ML estimates for real and hypothetical materials (not first-principles results):

Formula; Symmetry; Theory; Conduction-band effective mass along c [m₀]
K2SBr2Cl4; I4/m, tetragonal; ML-r²SCAN+rVV10; 0.42
As2TeSe4; I4/m, tetragonal; ML-DFT-r2SCAN; 0.35